formula & space group & method & remark & result \\
\hline
Ba2YInSe5 & Cmc21 & ML-HSE06 & - & estimated E_gap 2.08 eV \\
InAs0.9375Sb0.0625/MgS0.1875Se0.8125 on InAs(110) & - & ML-HSE06 with spin–orbit coupling & this method failed a lab check & E_v(InAs0.9375Sb0.0625) - E_v(MgS0.1875Se0.8125) 1.85 eV \\
InGaP2(110)/CoSi interface & - & ML-r²SCAN with HSE06 band edges & this method failed a lab check & n-type Schottky barrier 0.81 eV \\
LuZrAg2 & Fm-3m & ML-r2SCAN & - & estimated E_gap 0.00 eV \\